In place of calculations or measurements, all entries below give a machine-learned model's estimate of what the named method would yield. Some random noise has been added.

Within surrogate r2SCAN, the work of separation for TaN(101̄1) (ε-TaN structure) coated with Os(0001), with 1.2e15 magnesium atoms per square centimetre at the boundary (remark: not checked against measurements) comes to 2.1 J/m^2.
Note on the phosphorus-on-Si substitution in the interfacial region of Hf₅Ga₃/SiGe(110) (remark: an idealized interface): interfacial segregation energy (energy at the preferred interface site, taking the semiconductor interior as zero) with surrogate r2SCAN is -0.9 eV.
The surrogate r2SCAN+rVV10 prediction for the work of separation (relaxed separated slabs minus the joined interface, per unit area, with the impurity on its preferred side) of an overlayer of Sb(0001) on ZrO2-terminated BaZrO₃(001) (cubic perovskite structure) with boron at a dose of 5.7e14 cm^-2 at the buried interface (remark: this method failed a lab check: a work of adhesion's change between two substrates) is 0.7 J/m^2.
For the E_bind (neutral pair from neutral constituents, > 0 is attractive) of bismuth incorporated on the germanium sublattice paired with carbon incorporated on the oxygen sublattice in α-quartz GeO2, surrogate HSE06 yields about 4.29 eV.
Note that the surrogate r2SCAN+rVV10 work of separation (relaxed, with the impurity staying on whichever surface gives the lower energy) for a layer of Pb(111) on a substrate of La₂SiO₅(100) (X1 oxyorthosilicate structure) with boron at a coverage of 1.20 ML sandwiched between them (remark: this method failed a lab check: a work of adhesion's change between two substrates) is 1.03 J/m^2.
The surrogate r2SCAN dopant segregation energy (positive if the dopant prefers the semiconductor interior to every interface site) for Nb₃Pt on Si(001) with a substitutional antimony atom at the interface (remark: an idealized interface) is about -1.4 eV.
The surrogate HSE06 value of the binding energy (neutral defects, positive if bound) for Zn-site Pd neighboring Te-site H in ZnTe is about 1.7 eV.
The binding energy of the complex (neutral defects, > 0 is attractive) that surrogate HSE06 assigns to B on Ge's site next to La on Ge's site in zinc-blende SiGe (F-43m, an ordered alloy) is 0.4 eV.
The binding energy (isolated defects minus complex) for neutral pair from neutral constituents obtained with surrogate HSE06 for the P–Ta complex (PIn–TaGa) in indium gallium zinc oxide (P2/m, modeled as an ordered alloy) is about 0.0 eV.
With surrogate HSE06, the binding energy of the complex (neutral pair from neutral constituents, > 0 is attractive) for a defect pair of a vanadium substitutional and a fluorine substitutional in diamond cubic silicon (#227) is about 2.4 eV.
According to surrogate HSE06, the binding energy (positive if they attract) (between neutral defects) for Co on Zn's site next to interstitial Au in zinc-blende ZnS (F-43m) equals 2.4 eV.
Property: binding energy of the complex (neutral defects, positive if bound); system: interstitial Au next to interstitial Li in monoclinic HfO2 (P21/c); surrogate HSE06 value: 2.9 eV.
The short answer is that the surrogate r2SCAN+rVV10 work of separation (relaxed, with the impurity staying on whichever surface gives the lower energy) for K(110) on TiC(110) (rock salt structure) with sulfur impurities at 7.6e14 cm⁻² where the two meet (remark: this method has passed no lab check, and failed one on pairs that react) is 1.5 J/m^2.
Density functional theory with surrogate HSE06 puts the binding energy (neutral pair from neutral constituents, positive if bound) for vanadium at the Si position next to Cr at the Si position in β-Si<sub>3</sub>N<sub>4</sub> (P6<sub>3</sub>/m) at 4.5 eV.
Here the complex binding energy for neutral pair from neutral constituents (positive = bound) for interstitial Cu complexed with a Sb atom occupying a Ga lattice site in gallium monophosphide is given by surrogate HSE06 as -0.11 eV.
We report the surrogate HSE06 binding energy (positive if they attract) (between neutral defects) for P on Ge's site next to interstitial Cr in zinc-blende SiGe (F-43m, an ordered alloy) as about 0.40 eV.
The entry for a single fluorine interstitial held at the vacancy-centred Se4V cluster in diamond cubic Si (Fd-3m) (remark: all defects neutral) records the surrogate HSE06 binding energy of the added interstitial as 1.4 eV.
The value we adopt for the surrogate r2SCAN interfacial segregation energy (energy at the preferred interface site, taking the semiconductor interior as zero) of the TiCr₂/Si(111) interface with one aluminum atom in an interstitial position (remark: an idealized interface) is -2.15 eV.
